Surrogate-model predictions

Calculations on Fm-3m Cu(110) on I-42m NiSi3P4(102) with ML-estimated r²SCAN+rVV10 (remark: this method failed a lab check: work of separation) yield a work of interfacial separation of 2.18 J m⁻².
With ML-estimated r²SCAN+rVV10, we obtain for PtS2(0001) on top of Y3TaO7(110) a work of interfacial separation of 0.66 J m⁻².
Calculations on Ta2Si(112) on top of MgBe2N2(0001) with ML-estimated r²SCAN+rVV10 (remark: this method failed a lab check: work of separation) yield a work of interfacial separation of 1.8 J m⁻².
Calculations on Fm-3m Ag(110) on R-3m TlErS2(0001) with ML-estimated r²SCAN+rVV10 (remark: this method failed a lab check: work of separation) yield a work of interfacial separation of 0.55 J m⁻².
With ML-estimated r²SCAN+rVV10, we obtain for Ni3C(10-14) on top of Ar(110) (remark: this method failed a lab check: work of separation) a work of interfacial separation of 0.21 J m⁻².
Calculations on Zr3Te(110) on top of SrHg(100) with ML-estimated r²SCAN+rVV10 yield a work of interfacial separation of 2.49 J m⁻².
Calculations on Ru(10-10) on top of CuAu(101) with ML-estimated r²SCAN+rVV10 yield a work of interfacial separation of 3.7 J m⁻².
Calculations on Pm-3m TiRu(100) on P21/m MoTe2(001) with ML-estimated r²SCAN+rVV10 yield a work of interfacial separation of 2.12 J m⁻².
With ML-estimated r²SCAN+rVV10, we obtain for Ta2GaC(0001) on top of TiSi2(010) [Fddd] a work of interfacial separation of 4.12 J m⁻².
With ML-estimated r²SCAN+rVV10, we obtain for Pm-3m YPt3(110) on Cmcm ScGe2(021) a work of interfacial separation of 3.83 J m⁻².
With ML-estimated r²SCAN+rVV10, we obtain for Sb(0001) deposited on Nb2O5(110) (remark: this method failed a lab check: a work of adhesion's change between two substrates) a work of separation (WoS) of 0.36 J m⁻².
With ML-estimated r²SCAN+rVV10, we obtain for Fm-3m LaN(100) on Fm-3m ZrO2(110) a work of interfacial separation of 1.27 J m⁻².
With ML-estimated r²SCAN+rVV10, we obtain for Fm-3m Co2MnSi(110) on Pm-3m YbPd(110) a work of interfacial separation of 2.69 J m⁻².
Calculations on Hf3Ge2(111) on top of WSi2(110) with ML-estimated r²SCAN+rVV10 yield a work of interfacial separation of 3.78 J m⁻².
Calculations on Re(0001) deposited on polar orthorhombic hafnia-structured ZrO2(110) with ML-estimated r²SCAN+rVV10 (remark: this method failed a lab check: a work of adhesion's change between two substrates) yield a work of separation (WoS) of 1.89 J m⁻².
With ML-estimated r²SCAN+rVV10, we obtain for BaSe(100) on top of AgAlTe2(110) a work of interfacial separation of 0.45 J m⁻².
Calculations on P4/nmm HfSiS(001) on I4/mcm Ba3SiO5(001) with ML-estimated r²SCAN+rVV10 (remark: this method failed a lab check: work of separation) yield a work of interfacial separation of 0.44 J m⁻².
With ML-estimated r²SCAN+rVV10, we obtain for RhSi(100) on top of ZrC(100) a work of interfacial separation of 3.01 J m⁻².
With ML-estimated r²SCAN+rVV10, we obtain for Au(100) on top of V8N(100) a work of interfacial separation of 4.28 J m⁻².
Calculations on Ti2GaN(0001) on top of MoO3(100) with ML-estimated r²SCAN+rVV10 (remark: this method failed a lab check: work of separation) yield a work of interfacial separation of 4.85 J m⁻².
Calculations on Sb(0001) on YSi(111) (CrB structure) with ML-estimated r²SCAN+rVV10 (remark: this method has passed no lab check, and failed one on pairs that react) yield a work of separation (WoS) of 0.86 J m⁻².
With ML-estimated r²SCAN+rVV10, we obtain for TaS2(0001) on top of Mg4Nb2O9(0001) (remark: this method failed a lab check: work of separation) a work of interfacial separation of 0.64 J m⁻².
Calculations on Hf5Al3N(0001) on top of PtIn2(111) with ML-estimated r²SCAN+rVV10 yield a work of interfacial separation of 3.16 J m⁻².
Calculations on CoSi(100) on top of CsH(110) with ML-estimated r²SCAN+rVV10 (remark: this method failed a lab check: work of separation) yield a work of interfacial separation of 1.02 J m⁻².